Estimates, from a fitted model

# ML-estimated formation enthalpy [eV/atom]; ML-estimated highest Raman-active frequency [THz]; ML-estimated atomic volume [Å^3]; ML-estimated melting point [kelvin]
Rb4CuBr6 | -1.60, 5.80, 35, 728
Mo$_{23}$C$_{6}$ (Fm$\bar{3}$m, No. 225) | -0.08, 16.9, 13.3, 2418
TiIn$_{1.16}$Cu$_{0.84}$ | -0.22, 7.48, 17.6, 1227
RbAgS | -0.79, 7.17, 27, 1007
K$_{2}$CdFe$_{3}$Cl$_{10}$ | -1.50, 9.49, 25, 750
Li$_{3}$BH$_{6}$ | -0.36, 70.5, 8.7, 599
Ir$_{0.7}$Mo$_{0.3}$ | -0.30, 6.77, 14.4, 2543
Na$_{2}$Eu$_{3}$ | -0.06, 4.03, 44, 749
Nd5Mg24 (I-43m) | -0.09, 8.40, 26, 966
ScNi$_{2.4}$Rh$_{0.6}$ | -0.49, 8.81, 13.2, 1605
Sr$_{2}$Si$_{2}$C | -0.33, 25.0, 23, 1426
WAl$_{0.4}$Cu$_{1.6}$ | 0.00, 10.6, 13.4, 1599
GdCoSb0.742O2.226 (Pnma) | -2.24, 18.0, 15.1, 1625
LiPrF$_{4}$ | -4.03, 13.5, 12.6, 1150
Ca$_{3}$As | -0.81, 6.24, 31, 1431
Zr$_{3}$Sb | -0.63, 7.26, 22, 2001
Rh$_{17}$Si$_{4}$ | -0.36, 10.0, 13.5, 1794
Ni2GeS4 | -0.50, 12.1, 16.7, 1211
W0.99Mo0.01N0.94 | -0.25, 15.1, 10.2, 2484
CZn$_{2}$ | 0.15, 13.1, 11.8, 1444
Fe$_{8}$O$_{15}$ | -1.40, 21.1, 10.0, 1606
GeZn | 0.01, 6.86, 18.7, 527
K$_{2}$H$_{2}$SeO$_{5}$ | -1.42, 60.2, 14.6, 664
Bi$_{3}$La$_{5}$ (P6$_{3}$/mcm, No. 193) | -0.97, 4.16, 34, 1974